Formula; Symmetry; System; Functional; Remark; Result
single-layer WSSe (Se side down) on a Rh (111) electrode; -; -; ML-r2SCAN+rVV10; -; unrelaxed W_sep 1.23 J m-2
Zn2O(CN2); Pccn; (0 0 1) surface, from the bulk band edges; ML-DFT-HSE06; -; ionization potential 6.76 eV
Ge0.25Si0.75/Ge0.28125Si0.71875 interface, coherently strained to (001)-oriented Si0.78125Ge0.21875; -; -; ML-HSE06 + SOC; this method failed a lab check; conduction-band offset (Si0.71875Ge0.28125 minus Si0.75Ge0.25) 0.02 eV
Fr2KBiF6; Fm-3m; -; ML-DFT-HSE06; -; estimated band gap 6.19 eV
Pnma YScO3(110) on Fddd RuGa2(001), fit 2; -; -; ML-r2SCAN+rVV10; this method failed a lab check; work per unit area to separate the interface into two free surfaces 1.50 J m-2
Mn2V5Pd3Se10; Pmna; -; ML-r2SCAN+rVV10; -; plasma energy ħω_p 1.06 eV
ZrTi2Si; Cmcm; -; ML-DFT-r2SCAN; -; estimated band gap 0.00 eV
LiPtRhO4; P2_1/m; nitrogen on the oxygen site (N_{O}); an ML model of the study of a defect (r2SCAN, against HSE06's band edges, with one trapped carrier's self-interaction removed); further charges may be stable; defect formation energy E_f (E_F at midgap, most favorable chemical potentials) 2.52 eV
CaLaNiNbO6; Pc; -; ML-r2SCAN+U; without LO-TO splitting; ω_max(Γ) 768 cm⁻¹
Sr2CdP2(11-20) surface; P6_3mc; -; ML-DFT-r2SCAN; -; ionization potential 3.27 eV
YCrB4; Pbam; -; ML-DFT-r2SCAN; -; effective mass of electrons 0.75 m0
GeAsS glass (atomic ratio Ge:As:S = 10:22:68); -; -; ML-DFT-HSE06; a learned potential made the glass; estimated bandgap energy with band tails omitted 2.95 eV